Output of a DFT surrogate

| Formula | Functional | Remark | Reversible work per unit area to separate the interface into two free surfaces [J/m^2] |
|---|---|---|---|
| Ba (110) on top of YB<sub>6</sub> (111) | ML-r²SCAN+rVV10 | this method failed a lab check | 1.38 |
| V (110) on top of RuO<sub>2</sub> (110) | ML-r²SCAN+rVV10 | this method failed a lab check | 5.37 |
| Au (111) on top of YTaO<sub>4</sub> (010) | ML-r²SCAN+rVV10 | this method failed a lab check | 0.51 |
| W(110) on LaScO3(010) (orthorhombic perovskite structure) | ML-r²SCAN+rVV10 | this method failed a lab check | 1.84 |
| TiN (001) on top of BaWO<sub>4</sub> (001) | ML-r²SCAN+rVV10 | this method failed a lab check | 0.73 |
| CoAl (110) on top of CaTiO<sub>3</sub> (001) | ML-r²SCAN+rVV10 | this method failed a lab check | 1.30 |
| CuPd (110) on top of HfC (110) | ML-r²SCAN+rVV10 | this method failed a lab check | 4.01 |
| Pt (001) on top of NbO (110) | ML-r²SCAN+rVV10 | this method failed a lab check | 4.19 |
| CoAl (110) on top of NaTaO<sub>3</sub> (010) | ML-r²SCAN+rVV10 | this method failed a lab check | 0.63 |
| La(111) on ZrO2(110) (polar orthorhombic hafnia structure) | ML-r²SCAN+rVV10 | this method failed a lab check | 1.89 |
| Mo (110) on top of MoSi<sub>2</sub> (001) | ML-r²SCAN+rVV10 | this method failed a lab check | 4.75 |
| Cd (0001) on top of rutile-structured SiO<sub>2</sub> (110) | ML-r²SCAN+rVV10 | this method failed a lab check | 0.52 |
| TiAl (101) on top of B-terminated W<sub>2</sub>B (001) | ML-r²SCAN+rVV10 | this method failed a lab check | 4.41 |
| RuAl (110) on top of B-terminated MgB<sub>2</sub> (0001) | ML-r²SCAN+rVV10 | this method failed a lab check | 5.10 |
| In (101) on top of Ta-terminated Ta<sub>2</sub>N (0001) | ML-r²SCAN+rVV10 | this method failed a lab check | 3.20 |
| Fe (110) on top of TiSi-terminated Ti<sub>5</sub>Si<sub>3</sub> (10−11) | ML-r²SCAN+rVV10 | this method failed a lab check | 3.86 |